Surrogate-model predictions

| crystal | symmetry | case | method | remark | result |
|---|---|---|---|---|---|
| monoclinic ZrO<sub>2</sub> | P2<sub>1</sub>/c | complex of lanthanum on the zirconium site and phosphorus on the zirconium site | ML-predicted HSE06 | shallow levels aren't counted | (4−/2−) level relative to the valence band maximum 5.05 eV |
| monoclinic HfO<sub>2</sub> | P2<sub>1</sub>/c | complex of copper on the hafnium site and iron on the hafnium site | ML-predicted HSE06 | - | association energy (Cu<sub>Hf</sub>[0] + Fe<sub>Hf</sub>[+] → (Cu<sub>Hf</sub>–Fe<sub>Hf</sub>)[+], positive = bound) 0.49 eV |
| wurtzite AlN | P6<sub>3</sub>mc | vanadium hopping between interstitial positions, charge state +3 | surrogate r2SCAN | - | migration barrier 1.95 eV |
| diamond cubic Si | - | complex of a vacancy and a beryllium interstitial defect | ML-HSE06 | - | association energy (neutral defects, positive = bound) 2.3 eV |
| beta-Ga2O3 | C2/m | Sn on Ga's site next to Y on Ga's site | surrogate HSE06 | - | association energy (neutral defects, positive = bound) -0.03 eV |
| α-quartz SiO2 | P3221 | Ca on Si's site next to Sn on Si's site | estimated HSE06 | shallow levels aren't counted | (2−/−) level relative to the valence band maximum 3.35 eV |
| 4H-SiC | - | complex of copper on the silicon site and magnesium on the silicon site | ML-HSE06 | - | association energy (Cu<sub>Si</sub>[0] + Mg<sub>Si</sub>[0] → (Cu<sub>Si</sub>–Mg<sub>Si</sub>)[0], positive = bound) 0.43 eV |
| ordered Hf<sub>0.5</sub>Zr<sub>0.5</sub>O<sub>2</sub> | Pc | complex of tungsten on the zirconium site and a nitrogen interstitial defect, ordered alloy phase | estimated HSE06 | - | association energy (W<sub>Zr</sub>[2+] + N<sub>i</sub>[+] → (W<sub>Zr</sub>–N<sub>i</sub>)[3+], positive = bound) 0.17 eV |
| corundum (Al<sub>2</sub>O<sub>3</sub>) | - | complex of selenium on the oxygen site and an oxygen interstitial | ML-predicted HSE06 | - | association energy (Se<sub>O</sub>[0] + O<sub>i</sub>[0] → (Se<sub>O</sub>–O<sub>i</sub>)[0], positive = bound) 0.74 eV |
| c-BN | - | complex of oxygen on the nitrogen site and strontium on the boron site | ML-estimated HSE06 | - | association energy (O<sub>N</sub>[−] + Sr<sub>B</sub>[−] → (O<sub>N</sub>–Sr<sub>B</sub>)[2−], positive = bound) 2.12 eV |
| hexagonal GaN | - | complex of lanthanum on the gallium site and a gallium vacancy | ML-HSE06 | shallow levels aren't counted | (0/+) level relative to the valence band maximum 0.93 eV |
| InGaZnO4 | P2/m | Sr on In's site next to interstitial N, an ordered alloy | ML-predicted HSE06 | shallow levels aren't counted | (0/+) level relative to the valence band maximum 1.59 eV |